Machine-learning estimates, not calculations

formula & symmetry & case & functional & remark & result \\
\hline
2H-WSe2 & P63/mmc & F on Se's site next to Sc on W's site & surrogate hybrid DFT (HSE06) & - & E$_{bind}$ (n-type limit, E$_F$ = E$_c$, positive if bound) 1.31 eV \\
c-BAs & - & beryllium-indium pair (BeB–InB) & ML-predicted hybrid DFT (HSE06) & shallow levels aren't counted & transition level ε(0/1-) measured down from the CBM 1.64 eV \\
HfZrO4 & Pc & La on Zr's site next to Sb on Zr's site, an ordered alloy & ML-estimated hybrid DFT (HSE06) & - & E$_{bind}$ ((La$_{Zr}$–Sb$_{Zr}$)$^{0}$ from La$_{Zr}^{1-}$ + Sb$_{Zr}^{1+}$, positive if bound) 0.3 eV \\
wurtzite GaN & P63mc & Ti on Ga's site next to interstitial Ni & ML-estimated hybrid DFT (HSE06) & shallow levels aren't counted & transition level ε(2+/1+) measured from the VBM 1.21 eV \\
4H-SiC & - & fluorine-magnesium pair (FC–MgC) & ML-predicted hybrid DFT (HSE06) & shallow levels aren't counted & transition level ε(3+/2+) measured from the VBM 0.37 eV \\
baddeleyite (ZrO$_2$) & - & rhenium-selenium pair (ReZr–SeO) & estimated hybrid DFT (HSE06) & - & E$_{bind}$ ((Re$_{Zr}$–Se$_{O}$)$^{2-}$ from Re$_{Zr}^{2-}$ + Se$_{O}^{0}$, positive if bound) 0.89 eV \\
α-quartz SiO2 & P3221 & Ge on Si's site next to P on O's site & estimated hybrid DFT (HSE06) & - & E$_{bind}$ ((Ge$_{Si}$–P$_{O}$)$^{0}$ from Ge$_{Si}^{0}$ + P$_{O}^{0}$, positive if bound) 0.8 eV \\
rhombohedral perovskite LaAlO$_3$ & - & strontium-nickel pair (Sr$_{Al}$–Ni$_{i}$) & ML-estimated hybrid DFT (HSE06) & shallow levels aren't counted & transition level ε(2+/1+) measured from the VBM 1.2 eV \\
wurtzite ZnO & P6$_3$mc, #186 & tantalum-vacancy pair (TaZn–VO) & ML-estimated hybrid DFT (HSE06) & shallow levels aren't counted & transition level ε(3+/2+) measured from the VBM 1.66 eV \\
β-Si3N4 & P63/m & C on Si's site next to interstitial K & surrogate hybrid DFT (HSE06) & shallow levels aren't counted & transition level ε(1-/3-) measured from the VBM 4.82 eV \\
BeO & P63mc & Br migration by the interstitial mechanism, wurtzite, charge +1 & surrogate hybrid DFT (HSE06) & - & migration barrier 1.63 eV \\
α-Al$_2$O$_3$ & R-3c, #167 & hafnium-scandium pair (HfAl–ScAl) & ML-hybrid DFT (HSE06) & shallow levels aren't counted & transition level ε(1+/0) measured from the VBM 6.34 eV \\
h-BN & P63/mmc & Zn on B's site next to interstitial C & estimated hybrid DFT (HSE06) & - & E$_{bind}$ (neutral defects, positive if bound) 2.54 eV \\
zinc-blende CdTe & - & interstitial ruthenium diffusion, 2+ charge state & ML-DFT (r2SCAN) & - & migration barrier 0.93 eV \\
zinc-blende ZnTe & - & interstitial platinum diffusion, 2+ charge state & ML-estimated DFT (r2SCAN) & - & migration barrier 0.74 eV \\
hexagonal La$_2$O$_3$ & - & carbon-fluorine pair (CLa–FO) & estimated hybrid DFT (HSE06) & shallow levels aren't counted & transition level ε(4+/3+) measured from the VBM 0.29 eV \\